Machine-learning estimates for materials that may not exist (not first-principles results)

Crystal; Method; Remark; Static k value
amorphous HfO2-SiO2-Nb2O5 (molar ratio 61.9:35.1:3.1); ML-DFT (r2SCAN); a learned potential made the glass; 12.1
amorphous B89S11 oxide; ML-DFT (r2SCAN); a learned potential made the glass; 3.81
amorphous C29N24Si47 (density 2.502 g/cm³); ML-DFT (r2SCAN); a learned potential made the glass; 10.0
amorphous Ta96Si4 oxide; ML-DFT (r2SCAN); a learned potential made the glass; 18.2
amorphous Se59Si19Ge14Ga8; ML-DFT (r2SCAN); a learned potential made the glass; 10.1
amorphous Ni62Zr38 oxide; ML-DFT (r2SCAN); a learned potential made the glass; 17.9
amorphous Ge55Te26Si19; ML-DFT (r2SCAN); a learned potential made the glass; 20.9
amorphous Zr46Hf22Si19B13 oxide; ML-DFT (r2SCAN); a learned potential made the glass; 15.0
amorphous Si75B25 oxynitride with 52% N; ML-DFT (r2SCAN); a learned potential made the glass; 5.67
amorphous Si0.95B0.05O0.44N1.02; ML-DFT (r2SCAN); a learned potential made the glass; 7.09
amorphous W67Sb33 oxide; ML-DFT (r2SCAN); a learned potential made the glass; 12.7
amorphous Hf63Zr15Ta12Al10 oxide; ML-DFT (r2SCAN); a learned potential made the glass; 19.0